triclinic C₇Ag₆BFO₂ (No. 2) was studied in ML-r²SCAN+rVV10, where its effective mass of holes equals 0.88 mₑ.
Within ML-DFT-r2SCAN, monoclinic CsNSe₂O₄F₂ (No. 14) is found to have an effective mass of holes of 12.6 mₑ.
tetragonal Ca₂CuO₂F₂ (No. 139) was studied in ML-DFT-r2SCAN, where its effective mass of holes equals 0.50 mₑ.
Ti9TlO19 (C2/m) was studied in ML-DFT-r2SCAN, where its effective mass of holes equals 7.8 mₑ.
orthorhombic CsKAs₂P (No. 69) was studied in ML-r²SCAN+rVV10, where its effective mass of holes equals 0.60 mₑ.
Si2PSe3S3 (Cmcm) was studied in ML-r²SCAN+rVV10, where its effective mass of holes equals 2.06 mₑ.
Within ML-r²SCAN+rVV10, monoclinic NdAl₂Po₃BiPt (No. 14) is found to have an effective mass of holes of 0.37 mₑ.
tetragonal Li₈Si₃Hg₃Rh₂S₁₆ (No. 121) (carriers: holes) was studied in ML-HSE06 with spin-orbit coupling where it matters, averaged at 300 K, over all directions, where its average effective mass of holes with the HSE06 hybrid functional equals 2.26 mₑ.
Within ML-DFT-r2SCAN, triclinic Na₆Cu₉(PO₄)₈ (No. 2) is found to have an effective mass of holes of 10.7 mₑ.
rhombohedral Rb₇RaBi₉Cl₇F₂₉ (No. 146) was studied in ML-DFT-r2SCAN, where its effective mass of holes equals 5.2 mₑ.
tetragonal MgY₂PtO₅ (No. 127) was studied in ML-DFT-r2SCAN, where its effective mass of holes equals 1.88 mₑ.
orthorhombic Ba₃Sr₃Mg₂Cu₃H₁₂F₇ (No. 40) was studied in ML-r²SCAN+rVV10, where its effective mass of holes equals 1.79 mₑ.
monoclinic Ba₂MgIn₂As₄ (No. 12) was studied in ML-r²SCAN+rVV10, where its effective mass of holes equals 0.58 mₑ.
rhombohedral BaLa₂Sm₂Si₃O₁₃ (No. 160) was studied in ML-DFT-r2SCAN, where its effective mass of holes equals 4.7 mₑ.
hexagonal CaRu₂O₆ (No. 194) was studied in ML-DFT-r2SCAN, where its effective mass of holes equals 3.00 mₑ.
Within ML-r²SCAN+U, Zn2VO4 (Imma) is found to have an effective mass of holes of 4.4 mₑ.
Within ML-DFT-r2SCAN, CaZnGe2O6 (C2/c) is found to have an effective mass of holes of 3.02 mₑ.
Within ML-DFT-r2SCAN, monoclinic LiSbSiO₅ (No. 15) is found to have an effective mass of holes of 3.07 mₑ.
monoclinic ZnAl₂Se₂S₂ (No. 5) was studied in ML-r²SCAN+rVV10, where its effective mass of holes equals 1.03 mₑ.
Within ML-DFT-r2SCAN, BiCaSe (P212121) is found to have an effective mass of holes of 0.51 mₑ.
Within ML-r²SCAN+rVV10, orthorhombic C₇H₆BrNO (No. 19) is found to have an effective mass of holes of 6.7 mₑ.
tetragonal SrMg₂Te₃ (No. 123) was studied in ML-HSE06 with spin-orbit coupling where it matters, averaged at 300 K, where its average effective mass of holes with the HSE06 hybrid functional equals 0.49 mₑ.
Within ML-r²SCAN+rVV10, Sr8CaSn7S16 (Cm) is found to have an effective mass of holes of 0.32 mₑ.
Within ML-DFT-r2SCAN, monoclinic SbAsSeS₂ (No. 14) is found to have an effective mass of holes of 1.22 mₑ.
monoclinic Na₂LiSi₃Ag₃S₉ (No. 9) was studied in ML-r²SCAN+rVV10, where its effective mass of holes equals 1.74 mₑ.
Tl2TiF6 (C2/m) was studied in ML-r²SCAN+U+rVV10, where its effective mass of holes equals 1.74 mₑ.
monoclinic SbAsF₈ (No. 11) was studied in ML-r²SCAN+rVV10, where its effective mass of holes equals 6.0 mₑ.
Within ML-r²SCAN+rVV10, Rb3Ce2AcSe6 (C2/m) is found to have an effective mass of holes of 48 mₑ.
Within ML-r²SCAN+U, Ruddlesden–Popper dipotassium nickel tetrafluoride is found to have an effective mass of holes of 14.3 mₑ.
Within ML-DFT-r2SCAN, monoclinic La₇ScHg₈F₄₀ (No. 9) is found to have an effective mass of holes of 14.2 mₑ.
Within ML-r²SCAN+rVV10, orthorhombic Li₂Ca₃Cl₈ (No. 64) is found to have an effective mass of holes of 4.2 mₑ.
Within ML-r²SCAN+rVV10, monoclinic FrGeICl₂ (No. 8) is found to have an effective mass of holes of 0.152 mₑ.